Rb2(OH)Br (space group P21/m, No. 11) / ML-r2SCAN+rVV10 / E_f -1.67 eV/atom
Ba3MnAlIn3Ni5Ge3 (space group P-62m, No. 189) / ML-DFT-r2SCAN / E_f -0.36 eV/atom
Rb2CaTa2O7 (space group I4/mmm, No. 139) / ML-DFT-r2SCAN / E_f -2.97 eV/atom
NiV2O4 (space group Imma, No. 74) / ML-r2SCAN+U / E_f -2.13 eV/atom
Sc2SnGe2 (space group P4/mbm, No. 127) / ML-DFT-r2SCAN / E_f -0.57 eV/atom
SrNiGe (space group C2/m, No. 12) / ML-r2SCAN+rVV10 / E_f -0.53 eV/atom
GaAlGe2As2 (space group P-62c, No. 190) / ML-r2SCAN+rVV10 / E_f -0.28 eV/atom
LaMn3Sn2Ir9Ru (space group P-3m1) / ML-DFT-r2SCAN / E_f -0.31 eV/atom
Sn4Se3S5 (space group Pba2, No. 32) / ML-r2SCAN+rVV10 / E_f -0.47 eV/atom
TlC3H2Se (space group P-1, No. 2) / ML-DFT-r2SCAN / E_f -0.04 eV/atom
Sc5HfCo6 (space group Cmmm) / ML-DFT-r2SCAN / E_f -0.32 eV/atom
CoTi3Sn2(PO4)6 (space group P1, No. 1) / ML-r2SCAN+U+rVV10 / E_f -2.53 eV/atom
LiBe13Fe3Ni15Pd2Ru2 (space group P3m1) / ML-DFT-r2SCAN / E_f -0.31 eV/atom
MgCu4Sn-type PrMgNi4 / ML-optB86b-vdW / E_f -0.27 eV/atom
Ho2InAgC2O9 (space group Cc, No. 9) / ML-DFT-r2SCAN / E_f -2.30 eV/atom
Pr5NiPb3 (space group P63/mcm, No. 193) / ML-DFT-r2SCAN / E_f -0.62 eV/atom